Properties predicted by machine learning for real and hypothetical materials (not calculations):

[ML-r2SCAN] amorphous SiO2/HfO2 with an oxide layer of 50% Rb and 50% Tl, at 3.6×10¹⁴ cations/cm² (remark: a learned potential made the glass; this method failed a lab check; the HfO2 is largely crystalline): ΔVth = -1.617 V
[ML-r2SCAN] amorphous SiO2–HfO2 dielectric stack incorporating a layer of Ti–U–O with cation fractions of 75% Ti and 25% U (remark: a learned potential made the glass; this method failed a lab check; the HfO2 is largely crystalline): ΔVth = -0.181 V
[ML-r2SCAN] amorphous SiO2/HfO2 with an oxide layer of Ti, at 10.9×10¹⁴ cations/cm² (remark: a learned potential made the glass; this method failed a lab check; the HfO2 is largely crystalline): ΔVth = -0.090 V
[ML-r2SCAN] amorphous SiO2–HfO2 dielectric stack incorporating a layer of Dy–Gd–O with cation fractions of 50% Dy and 50% Gd (remark: a learned potential made the glass; this method failed a lab check; the HfO2 is largely crystalline): ΔVth = -0.416 V